Estimated by a model fitted to DFT

surrogate r2SCAN+rVV10 predicts that Cmcm ZrGe2(021) on C2/m Ti8Se3(001) has a W_sep of 2.53 J/m2.